Estimates, from a fitted model

# ML-estimated Poisson's ratio; ML-estimated thermal conductivity [W m⁻¹ K⁻¹]; ML-estimated maximum zone-centre phonon frequency [cm⁻¹]; ML-estimated atomic volume [Å³]; ML-estimated Debye temperature [kelvins]
PdNi3CuAl4Dy2 is 0.30, 29.3, 356, 16.07, 339
Ta4NbC4K is 0.23, 27.2, 719, 13.73, 390
Fe2Si0.92Se0.08O4 is 0.34, 2.77, 968, 11.05, 498
Ba0.92Ni4Sb5.6Sn6.4 is 0.27, 17.4, 202, 23.1, 266
Ti3Si0.54Sn0.46C2 (P6_3/mmc) is 0.20, 30.4, 688, 12.57, 686
Mn8Si3O16 is 0.33, 3.30, 951, 10.94, 513
La2SnNi9 is 0.32, 12.7, 276, 15.01, 326
Ti2Hf3B2N3 is 0.21, 29.2, 726, 11.38, 556